Machine-learning estimates, not calculations

Task: estimate the estimated r²SCAN+rVV10 result for tetragonal CuMnAs(001) with a tetragonal PdHg(101) overlayer.
Answer: interface separation energy 2.63 J m-2